Estimated by a model fitted to DFT

Q: What does ML-HSE06 give for the Be_Ga substitutional defect directly beside a single Hf atom replacing Ga in zinc-blende GaAs in F-43m?
A: The binding energy in the neutral charge state is 1.67 eV.

Q: What does surrogate HSE06 give for one Ga atom in place of a host Si atom directly beside Pd on the Si sublattice in 4H-SiC?
A: The binding energy (positive if they attract) (Ga_Si(-1) + Pd_Si(0) → Ga_Si–Pd_Si(-1)) is 0.06 eV.